Predictions of a model fitted to DFT for real and hypothetical materials:

Calculations on LuScPt2Sb2 (lutetium scandium platinum antimonide) in P-4m2 with ML-r2SCAN yield a mh of 0.296 m0.